ML-HSE06 predicts that Tl2Ti2GeMoO10 [Pna21] has an estimated energy gap of 3.55 eV.